Machine-learning estimates, not calculations

Formula  Functional  Remark  Result
I4/mmm NbPd₃(001)/Cmc2₁ bismuth metasilicate (100) stack  ML-estimated r2SCAN+rVV10  this method failed a lab check: work of separation  separation work 3.39 J/m2
RuAl(110) on PdSi(111) (MnP structure)  ML-estimated r2SCAN+rVV10  this method has passed no lab check, and failed one on pairs that react  ideal work of separation (W_sep) 3.59 J/m2